Predictions of a model fitted to DFT for materials that may not exist:

We ran ML-r2SCAN with hybrid band edges on the Zr0.8Sc0.2O1.63N0.18/4H-SiC interface (remark: a learned potential made the glass; this method failed a lab check) and found that its conduction band discontinuity ΔEc (positive if higher in the insulator) is 0.10 eV.
We ran ML-r2SCAN meta-GGA on amorphous Sn42Al34Sr24 oxide (remark: a learned potential made the glass) and found that its dielectric constant κ (static) is 12.1.